# Learned estimates of DFT results for possibly hypothetical materials (not calculations)

With ML-r²SCAN+rVV10, we obtain for hexagonal Co (0001) grown on TiGa<sub>3</sub> (101) a contact potential of 0.56 eV.